Q: What does ML-PBEsol+U give for Pr2MgIrO6 [P21/c]?
A: The static k value is 19.

Task: estimate the ML-r2SCANh result for Sr6HfSe8 [Fm-3m].
Answer: static k value 11

Task: estimate the ML-r2SCAN and r2SCAN+rVV10 result for Ca2ZnSbP [P21/m].
Answer: static k value 18

Q: What does ML-r²SCAN give for Mg4TeS3 [R3m]?
A: The static k value is 7.

Task: estimate the ML-r²SCAN result for VRhGe [F-43m].
Answer: static k value 41

Task: estimate the ML-r2SCANh result for Ag2MgSiS4 [I-4].
Answer: static k value 7

Q: What does ML-r²SCAN give for ZnLaDyO4 [I4mm]?
A: The static k value is 37.

Task: estimate the ML-r2SCAN+U and HSE06 result for FeAl2SO8 [Cmmm].
Answer: static k value 13

Q: What does ML-r2SCANh give for CsReO2Cl4 [P21/c]?
A: The static k value is 5.3.

Task: estimate the ML-r2SCAN and r2SCAN+rVV10 result for Ba2Te3OF14 [R-3].
Answer: static k value 10

Q: What does ML-HSE06 give for Gd2Y2VFe2O11 [Cc]?
A: The static k value is 27.

Q: What does ML-r²SCAN give for Bi2ZnO4 [P4/ncc]?
A: The static k value is 19.

Task: estimate the ML-r2SCAN and HSE06 result for Rb2K3OsO6 [P63/m].
Answer: static k value 9

Q: What does ML-r2SCAN and r2SCAN+rVV10 give for SrGd2Se4 [I-42d]?
A: The static k value is 20.

Task: estimate the ML-PBE0 result for SrCa2Al6O12 [Fd-3m].
Answer: static k value 12

Q: What does ML-r²SCAN give for Mg8V2CdO12 [R-3]?
A: The static k value is 13.

Task: estimate the ML-r2SCAN and HSE06 result for Gd4HfMn2Se3O11 [P21212].
Answer: static k value 18

Q: What does ML-r2SCAN+U give for In3Fe2CoTe3O18 [R-3]?
A: The static k value is 15.

Q: What does ML-r²SCAN give for SiAg4P2Au2SeS9 [Pm]?
A: The static k value is 10.

Task: estimate the ML-r2SCAN and HSE06 result for LiSbTe3O12 [P2].
Answer: static k value 10

Task: estimate the ML-r2SCANh result for Ba6CaHf(BO3)6 [R-3].
Answer: static k value 12

Q: What does ML-r²SCAN give for RbPb2InSe4 [Cmmm]?
A: The static k value is 66.

Q: What does ML-HSE06 give for YBiS3 [R3c]?
A: The static k value is 30.

Task: estimate the ML-r2SCAN+U and HSE06 result for InCrWO6 [P42nm].
Answer: static k value 21